* amorphous Ga39In32Sn29 oxide: ML-r2SCAN (remark: a learned potential made the glass) static relative permittivity 14
* MnAg2SiO4 [Pc]: ML-HSE06 predicted Eg 1.9 eV
* L21 GaHfCo2: ML-r2SCAN predicted Eg 0.0 eV
* trigonal SnS2(0001) on monoclinic Ta2O5(110): ML-r²SCAN+rVV10 (remark: this method failed a lab check) ideal work of separation 0.4 J/m²
* amorphous In64Zn19As17 oxide: ML-r²SCAN+rVV10 (remark: a learned potential made the glass) modulus of elasticity 98 GPa
* CdAg2P2S6 [C2/c]: ML-r²SCAN+rVV10 effective mass of holes 1.3 m0
* amorphous Sb43Zn40Ga17 oxide: ML-r²SCAN+rVV10 (remark: a learned potential made the glass) gravimetric density 5.9 g/cm3
* YBa2GeSe5 [Cmc21]: ML-r²SCAN+rVV10 formation enthalpy -1.8 eV atom⁻¹